Estimates for ideal, clean interfaces

At the surrogate r²SCAN+rVV10 level, orthorhombic AgCu2PS4(010) covered by cubic FeCo(110) (remark: this method failed a lab check: work of separation) shows a work of separation of 2 J/m².

At the surrogate r²SCAN+rVV10 level, orthorhombic Pd3S(111) covered by cubic V3Si(100) shows a work of separation of 4.4 J/m².

According to surrogate r²SCAN+rVV10, tetragonal Nb4N5(001) covered by cubic Ca(111) has a work of separation of 1.9 J/m².

At the surrogate r²SCAN+rVV10 level, rhombohedral PtCoO2(01-12) covered by hexagonal Hf3Al3C5(0001) shows a work of separation of 3.5 J/m².